Learned estimates of DFT results for possibly hypothetical materials (not first-principles results).

non-crystalline Nb0.71Hf0.2Ta0.09O2.4
functional: ML-r²SCAN+rVV10
remark: a learned potential made the glass
mass density: 5.30 g/cm3

non-crystalline Ga0.17Sb0.24P0.22Te0.37
functional: ML-r²SCAN+rVV10
remark: a learned potential made the glass
mass density: 5.27 g/cm3

amorphous Ge55Ta29Si16
functional: ML-r2SCAN meta-GGA
remark: a learned potential made the glass
mass density: 9.14 g/cm3

non-crystalline silicon boron oxynitride (B/(Si+B) = 0.27, N/(N+O) = 0.09)
functional: ML-r²SCAN+rVV10
remark: a learned potential made the glass
mass density: 2.16 g/cm3

non-crystalline In0.12Ge0.05As0.05Se0.78
functional: ML-r²SCAN+rVV10
remark: a learned potential made the glass
mass density: 4.66 g/cm3

amorphous Si73Na27 oxide
functional: ML-r²SCAN+rVV10
remark: a learned potential made the glass
mass density: 2.30 g/cm3

non-crystalline Sn0.27Ag0.17Ge0.22Te0.34
functional: ML-r²SCAN+rVV10
remark: a learned potential made the glass
mass density: 6.28 g/cm3

non-crystalline Ta0.86B0.14O2.36
functional: ML-r²SCAN+rVV10
remark: a learned potential made the glass
mass density: 6.90 g/cm3

non-crystalline Ge0.43Sb0.16Se0.41
functional: ML-r²SCAN+rVV10
remark: a learned potential made the glass
mass density: 5.05 g/cm3

amorphous Si51Al42Sr7 oxide
functional: ML-r²SCAN+rVV10
remark: a learned potential made the glass
mass density: 2.67 g/cm3

non-crystalline hafnium scandium zirconium oxynitride (Sc/(Hf+Sc+Zr) = 0.2, Zr/(Hf+Sc+Zr) = 0.2, N/(N+O) = 0.19)
functional: ML-r²SCAN+rVV10
remark: a learned potential made the glass
mass density: 7.87 g/cm3

non-crystalline Si0.43K0.38B0.19O1.33
functional: ML-r²SCAN+rVV10
remark: a learned potential made the glass
mass density: 2.23 g/cm3